Neural-network predictions for real and hypothetical materials (not first-principles results):

amorphous Al$_2$O$_3$–Ta$_3$Ga interface by ML-r2SCAN (remark: a learned potential made the glass; this method failed a lab check) -> effective work function 3.98 eV
Ga3Co on amorphous ZrO2 by ML-r2SCAN (remark: a learned potential made the glass; this method failed a lab check) -> effective work function 3.91 eV
amorphous SiO$_2$–Sb$_3$Ir interface by ML-r2SCAN (remark: a learned potential made the glass; this method failed a lab check) -> effective work function 4.47 eV
Y3Ru on amorphous HfO2 with 2 O/nm² between them by ML-r2SCAN (remark: a learned potential made the glass; this method failed a lab check) -> effective work function 3.31 eV
Fe3Ca on amorphous HfSiO4 by ML-r2SCAN (remark: a learned potential made the glass; this method failed a lab check) -> effective work function 3.69 eV
amorphous Al$_2$O$_3$–Fe$_3$Ru interface by ML-r2SCAN (remark: a learned potential made the glass; this method failed a lab check) -> effective work function 4.46 eV
largely disordered BeV on amorphous ZrO2 with 4.5 O/nm² between them by ML-r2SCAN (remark: a learned potential made the glass; this method failed a lab check) -> effective work function 3.80 eV
amorphous Al$_2$O$_3$–largely disordered Ti$_3$Tl interface, with 2 O/nm² at the interface by ML-r2SCAN (remark: a learned potential made the glass; this method failed a lab check) -> effective work function 3.76 eV
amorphous SiO$_2$–TiV interface by ML-r2SCAN (remark: a learned potential made the glass; this method failed a lab check) -> effective work function 3.77 eV
largely disordered LuTi on amorphous Al2O3 with 2 O/nm² between them by ML-r2SCAN (remark: a learned potential made the glass; this method failed a lab check) -> effective work function 3.26 eV
amorphous Al$_2$O$_3$–crystalline Sr$_3$Ti interface by ML-r2SCAN (remark: a learned potential made the glass; this method failed a lab check) -> effective work function 3.20 eV
amorphous SiO$_2$–ZrNi interface by ML-r2SCAN (remark: a learned potential made the glass; this method failed a lab check) -> effective work function 3.69 eV
W3Cd on amorphous SiO2 by ML-r2SCAN (remark: a learned potential made the glass; this method failed a lab check) -> effective work function 3.92 eV
amorphous HfO$_2$–crystalline Os$_3$WC$_4$ interface by ML-r2SCAN (remark: a learned potential made the glass; this method failed a lab check) -> effective work function 4.43 eV
amorphous HfO$_2$–CrV interface by ML-r2SCAN (remark: a learned potential made the glass; this method failed a lab check) -> effective work function 3.81 eV
amorphous ZrO$_2$–Sr$_3$Cd interface, with 4.5 O/nm² at the interface by ML-r2SCAN (remark: a learned potential made the glass; this method failed a lab check) -> effective work function 3.53 eV